Estimated by a model fitted to DFT

S_i diffusion in GaSb (space group F-43m) (zinc-blende, neutral charge state) was studied in estimated HSE06, where its migration barrier equals 0.93 eV.
Within estimated r2SCAN, Vac_Mo-mediated Be_Mo diffusion in Mo (space group Im-3m) (bcc) is found to have a migration barrier of 1.32 eV.
A complex of Ag substituting for Hf and an O vacancy defect in monoclinic HfO2 (space group P21/c) was studied in ML-predicted HSE06 (remark: shallow levels aren't counted), where its transition level above valence band (0/-1) equals 1.53 eV.
A complex of In substituting for Ga and a N vacancy defect in hexagonal GaN was studied in ML-estimated HSE06 (remark: shallow levels aren't counted), where its transition level below conduction band (+3/+2) equals 3.04 eV.
Within surrogate HSE06, a complex of N substituting for C and an interstitial Mn atom in 4H-SiC (space group P63mc) is found to have a binding energy (positive if they attract) (N_C(+1) + Mn_i(0) → N_C–Mn_i(+1)) of 0.31 eV.
Within estimated r2SCAN, Au_i diffusion in BN (space group F-43m) (zinc-blende, 1- charge state) is found to have a migration barrier of 2.41 eV.
Interstitial Cr next to interstitial K in monoclinic ZrO2 (space group P21/c) was studied in ML-estimated HSE06, where its binding energy (positive if they attract) (Fermi level at the conduction band's bottom) equals 0.51 eV.
A complex of an interstitial Be atom and an interstitial Fe atom in theta-Al2O3 (space group C2/m) was studied in surrogate HSE06 (remark: shallow levels aren't counted), where its transition level below conduction band (+3/+2) equals 3.59 eV.
Within ML-predicted HSE06, a complex of Al substituting for Sc and Ga substituting for Sc in cubic Sc2O3 is found to have a binding energy (positive if they attract) (between neutral defects) of 0.15 eV.
A complex of a substitutional N atom and a substitutional Zr atom in diamond cubic Si was studied in ML-estimated HSE06, where its binding energy (positive if they attract) (N_Si(-1) + Zr_Si(0) → N_Si–Zr_Si(-1)) equals 1.37 eV.
Vac_Zr-mediated K_Zr diffusion in ZrN (space group Fm-3m) (rock-salt) was studied in estimated r2SCAN, where its migration barrier equals 3.7 eV.
A vacancy of Zr next to interstitial Cu in HfZrO4 (space group Pc) (an ordered alloy) was studied in ML-HSE06 (remark: shallow levels aren't counted), where its transition level below conduction band (+1/-1) equals 4.17 eV.
Within ML-estimated HSE06, a complex of Fe substituting for Al and an interstitial H atom in rhombohedral LaAlO3 (space group R-3c) is found to have a binding energy (positive if they attract) (Fe_Al(-1) + H_i(+1) → Fe_Al–H_i(0)) of 0.69 eV.
Within estimated HSE06, a complex of Hf substituting for La and Se substituting for O in hexagonal La2O3 is found to have a binding energy (positive if they attract) (Fermi level at mid-gap) of 0.67 eV.
Within surrogate r2SCAN, Pd migration by the interstitial mechanism in MgO (space group Fm-3m) (rock-salt, charge +1) is found to have a migration barrier of 0.43 eV.
Within ML-HSE06, a complex of Cl substituting for Te and Fe substituting for Cd in zinc-blende CdTe is found to have a binding energy (positive if they attract) (between neutral defects) of 0.25 eV.
A complex of Al substituting for Zr and Ba substituting for Si in ZrSiO4 (space group I41/amd) was studied in estimated HSE06, where its binding energy (positive if they attract) (Al_Zr(0) + Ba_Si(+1) → Al_Zr–Ba_Si(+1)) equals 2.05 eV.
Within ML-HSE06, P_i diffusion in Si3N4 (space group P63/m) (β-phase, 3+ charge state) is found to have a migration barrier of 0.61 eV.
Within ML-r2SCAN, Hf migration by the interstitial mechanism in Ga2O3 (space group C2/m) (β-phase, charge +2) is found to have a migration barrier of 1.87 eV.
Within surrogate HSE06, a complex of a substitutional Na atom and a substitutional Zn atom in cubic diamond (C) is found to have a binding energy (positive if they attract) (Na_C(-1) + Zn_C(-2) → Na_C–Zn_C(-3)) of 3.12 eV.
Ta on Ge's site next to interstitial Li in α-quartz GeO2 (space group P3121) was studied in ML-HSE06, where its binding energy (positive if they attract) (Ta_Ge(+1) + Li_i(+1) → Ta_Ge–Li_i(+2)) equals -0.61 eV.
Interstitial Co next to interstitial Mn in rutile SnO2 (space group P42/mnm) was studied in ML-predicted HSE06, where its binding energy (positive if they attract) (Co_i(+2) + Mn_i(+4) → Co_i–Mn_i(+6)) equals -2.17 eV.
Sn on Ge's site next to interstitial C in diamond-cubic Ge (space group Fd-3m) was studied in surrogate HSE06, where its binding energy (positive if they attract) (between neutral defects) equals 0.22 eV.
A complex of C substituting for O and Cl substituting for O in B4 ZnO was studied in estimated HSE06, where its binding energy (positive if they attract) (Fermi level at the conduction band's bottom) equals 0.64 eV.